Estimates for ideal, clean interfaces

According to estimated r2SCAN+rVV10, the CuZn(110)–cubic perovskite-type SrVO$_3$(110) interface (remark: this method has passed no lab check, and failed one on pairs that react) has a reversible work per unit area to separate the interface into two free surfaces of 0.91 J/m^2.